Estimated by a model fitted to DFT

crystal; symmetry; system; method; result
diamond cubic Si; Fd-3m; Ag on Si's site next to Zn on Si's site; ML-HSE06 hybrid DFT; binding energy (positive if they attract) (Ag_Si(0) + Zn_Si(-1) → Ag_Si–Zn_Si(-1)) 1.69 eV
monoclinic ZrO2; P21/c, No. 14; (Ga_{Zr}–Fe_{i}) defect complex; ML-predicted HSE06 hybrid DFT; binding energy (positive if they attract) (Ga_Zr(-1) + Fe_i(+3) → Ga_Zr–Fe_i(+2)) 1.48 eV
beta-Ga2O3; C2/m; Ag on Ga's site next to Mg on Ga's site; ML-predicted HSE06 hybrid DFT; binding energy (positive if they attract) (Fermi level at the conduction band's bottom) -0.75 eV
monoclinic HfO2; -; (Be_{Hf}–Y_{Hf}) defect complex; ML-estimated HSE06 hybrid DFT; binding energy (positive if they attract) (Be_Hf(0) + Y_Hf(-1) → Be_Hf–Y_Hf(-1)) 0.97 eV
3C-SiC; F-43m; I on C's site next to a vacancy of C; surrogate HSE06 hybrid DFT; binding energy (positive if they attract) (between neutral defects) 2.33 eV
2H-WS2; P63/mmc; Sc on W's site next to a vacancy of W; ML-HSE06 hybrid DFT; binding energy (positive if they attract) (between neutral defects) 1.12 eV
diamond-cubic Ge; Fd-3m, No. 227; (In_{Ge}–Zn_{Ge}) defect complex; ML-HSE06 hybrid DFT; binding energy (positive if they attract) (In_Ge(-1) + Zn_Ge(-2) → In_Ge–Zn_Ge(-3)) -0.88 eV
cubic Y2O3; Ia-3; S on O's site next to Zn on Y's site; surrogate HSE06 hybrid DFT; binding energy (positive if they attract) (S_O(+2) + Zn_Y(-1) → S_O–Zn_Y(+1)) 2.24 eV
B3 AlAs; -; (Cr_{i}–O_{i}) defect complex; estimated HSE06 hybrid DFT; binding energy (positive if they attract) (Cr_i(+2) + O_i(0) → Cr_i–O_i(+2)) 0.44 eV
wurtzite GaN; P63mc, No. 186; (La_{Ga}–Be_{i}) defect complex; ML-HSE06 hybrid DFT; binding energy (positive if they attract) (between neutral defects) 0.44 eV
diamond (C); -; (N_{C}–Y_{C}) defect complex; ML-HSE06 hybrid DFT; binding energy (positive if they attract) (Fermi level at the valence band's top) 1.58 eV
rutile GeO2; -; (I_{O}–Si_{Ge}) defect complex; ML-predicted HSE06 hybrid DFT; binding energy (positive if they attract) (between neutral defects) 0.07 eV
bixbyite In2O3; Ia-3; Ti on In's site next to interstitial Cu; ML-predicted HSE06 hybrid DFT; binding energy (positive if they attract) (between neutral defects) -0.08 eV
CuAu-I ordered InGaAs2; P-4m2, No. 115; (Be_{Ga}–Mg_{In}) defect complex, ordered alloy; estimated HSE06 hybrid DFT; binding energy (positive if they attract) (Be_Ga(-1) + Mg_In(-1) + 2 h⁺ → Be_Ga–Mg_In(0)) -0.06 eV
zinc-blende GaAs; F-43m, No. 216; (Nb_{Ga}–Sn_{Ga}) defect complex; surrogate HSE06 hybrid DFT; binding energy (positive if they attract) (between neutral defects) 0.09 eV
sapphire (Al2O3); -; (Sr_{Al}–Cl_{i}) defect complex; ML-HSE06 hybrid DFT; binding energy (positive if they attract) (between neutral defects) 3.22 eV
orthorhombic Si2N2O; Cmc21, No. 36; (Cl_{N}–Nb_{Si}) defect complex; estimated HSE06 hybrid DFT; binding energy (positive if they attract) (between neutral defects) 1.07 eV
β-Si3N4; P63/m, No. 176; (Mg_{Si}–Sn_{Si}) defect complex; ML-estimated HSE06 hybrid DFT; binding energy (positive if they attract) (Mg_Si(-1) + Sn_Si(0) → Mg_Si–Sn_Si(-1)) 0.04 eV
ZB InP; -; (Y_{In}–F_{i}) defect complex; estimated HSE06 hybrid DFT; binding energy (positive if they attract) (Y_In(0) + F_i(+1) → Y_In–F_i(+1)) 0.37 eV
cubic Sc2O3; Ia-3; As on Sc's site next to Se on O's site; ML-HSE06 hybrid DFT; binding energy (positive if they attract) (As_Sc(-4) + Se_O(0) → As_Sc–Se_O(-4)) 1.26 eV
rhombohedral perovskite LaAlO3; -; (Mo_{La}–Ti_{Al}) defect complex; ML-predicted HSE06 hybrid DFT; binding energy (positive if they attract) (Fermi level at the conduction band's bottom) 0.52 eV
zinc-blende SiGe; F-43m, No. 216; (Al_{Si}–Co_{i}) defect complex, ordered alloy; estimated HSE06 hybrid DFT; binding energy (positive if they attract) (between neutral defects) 1.48 eV
α-SnO; P4/nmm; P on O's site next to interstitial H; surrogate HSE06 hybrid DFT; binding energy (positive if they attract) (Fermi level at mid-gap) 0.61 eV
wurtzite AlN; -; (Mn_{Al}–Sn_{Al}) defect complex; surrogate HSE06 hybrid DFT; binding energy (positive if they attract) (Mn_Al(+2) + Sn_Al(+1) → Mn_Al–Sn_Al(+3)) -1.05 eV